Surrogate-model predictions

At the ML-HSE06 level, a nearest-neighbor pair of a Be atom at an interstitial site and Se at a C site in diamond (remark: shallow levels aren't counted) shows a location of ε(+1/0) above the valence band edge of 3.54 eV.
At the ML-HSE06 level, the Ga_B-In_B complex in bulk hexagonal BN (remark: shallow levels aren't counted) shows a (-1/-2) level measured from the valence band maximum of 4.93 eV.
According to ML-estimated HSE06, carbon on the tellurium site next to antimony replacing a cadmium atom in zinc-blende CdTe (remark: shallow levels aren't counted) has a transition level above valence band (+1/-1) of 0.31 eV.
According to ML-HSE06, a nearest-neighbor pair of a K_i interstitial and a K atom at an interstitial site in HfZrO4 (Pc) (an ordered alloy) (remark: shallow levels aren't counted) has a thermodynamic +2/0 level above the valence band of 5.06 eV.
According to ML-HSE06, In on the C site next to a C atom at an interstitial site in 4H-SiC (remark: shallow levels aren't counted) has a ε(+3/+2) − E_V of 0.54 eV.
At the estimated HSE06 level, the B_Al-N_i complex in alpha-Al2O3 (R-3c) (remark: shallow levels aren't counted) shows a transition level above valence band (+3/+2) of 0.81 eV.
At the surrogate HSE06 level, the Fe_Ti substitutional defect adjacent to a vacancy on the Ti sublattice in rutile (TiO2) (remark: shallow levels aren't counted) shows a transition level above valence band (0/-1) of 0.99 eV.
At the estimated HSE06 level, a Ca_In substitution next to a Mn atom occupying an In site in bixbyite In2O3 (Ia-3) (remark: shallow levels aren't counted) shows a transition level above valence band (+2/+1) of 0.07 eV.
At the surrogate hybrid DFT (HSE06) level, a single vacancy neighboring a vanadium interstitial in Si-I (remark: shallow levels aren't counted) shows an acceptor level (0/1-) above E_v of 0.76 eV.
At the surrogate HSE06 level, Al on Ga's site next to interstitial Cr in InGaZnO4 (P2/m) (an ordered alloy) (remark: shallow levels aren't counted) shows a (+4/+3) level measured from the valence band maximum of 0.09 eV.
At the ML-predicted HSE06 level, a nearest-neighbor pair of interstitial Fe and a Ti_Mo substitution in bulk 2H-MoS2 (remark: shallow levels aren't counted) shows a ε(+1/0) above the valence band maximum of 0.07 eV.
According to surrogate HSE06, the C_Ge-Te_Ge complex in diamond-cubic Ge (Fd-3m) (remark: shallow levels aren't counted) has a +2/+1 level, VBM-referenced of 0.37 eV.
According to surrogate HSE06, interstitial H next to interstitial Mn in 2H-WSe2 (remark: shallow levels aren't counted) has a ε(+2/+1) above the valence band maximum of 0.64 eV.
According to surrogate HSE06, F on O's site next to Y on Sc's site in bixbyite Sc2O3 (remark: shallow levels aren't counted) has a position of the 0/-1 level above the VBM of 5.2 eV.
According to estimated HSE06, the P_Mg-Fe_i pair in rock-salt MgO (remark: shallow levels aren't counted) has a +4/+3 thermodynamic level (from VBM) of 2.11 eV.
At the surrogate HSE06 level, Sc at a Hf site paired with interstitial Ni in polar orthorhombic HfO2 (Pca21) (remark: shallow levels aren't counted) shows a ε(0/-1) above the valence band maximum of 3.49 eV.